## AuPb₂ deposited on diamond (100)
ML-r2SCAN with HSE06 band edges results
remark: this method failed a lab check
n-SBH: 4.3 eV

## rhombohedral K₁₆La₃Y₉Zr₃USe₃₂ (#166)
ML-HSE06 results
predicted E_gap: 0.6 eV

## β-Al0.75Ga1.25O3/β-Al0.75In0.5Ga0.75O3 on β-Al0.75Ga1.25O3(010)
an ML model of a dielectric-dependent hybrid + SOC results
remark: this method failed a lab check
barrier height for electrons going from β-Al₀.₇₅Ga₁.₂₅O₃ to β-Al₀.₇₅In₀.₅Ga₀.₇₅O₃: -0.9 eV

## rhombohedral Zn₂Cu₅Os₅Pd₄Au₄ (#146)
ML-r2SCAN results
ħω_p: 3.3 eV

## monoclinic Ca₃Ta₄O₁₂F₂ (#15)
ML-HSE06 results
predicted E_gap: 5.4 eV

## rhombohedral Sb₂Te₃ (0001) contacted by orthorhombic AuSn₄ (001)
ML-r2SCAN+rVV10 with HSE06 band edges results
remark: this method failed a lab check
n-SBH: -0.2 eV

## monoclinic Sr₂Pt₂Zn₃ (#12)
ML-r2SCAN, quasi-harmonic to first order results
mean linear thermal expansion coefficient at 300 K from r2SCAN: 16 ppm/K

## a-SiO₂/a-HfO₂ (oxide layer: 75% In + 25% Ba)
ML-r2SCAN results
remark: a learned potential made the glass; this method failed a lab check; the HfO2 is largely crystalline
threshold voltage shift: -0.60 V

## orthorhombic Al₂B₂CO₄ (#36)
ML-r2SCAN results
average electron effective mass: 0.6 m₀

## PtCoO₂ deposited on diamond (100)
ML-r2SCAN with HSE06 band edges results
remark: this method failed a lab check
n-SBH: 3.7 eV

## Ni₂In₃ deposited on c-BN (110)
ML-r2SCAN results
interface energy: 3.8 J m⁻²

## monolayer HfSe₂ contacted by Y (0001)
ML-r2SCAN+rVV10 with HSE06 band edges results
remark: this method failed a lab check
n-SBH: 0.2 eV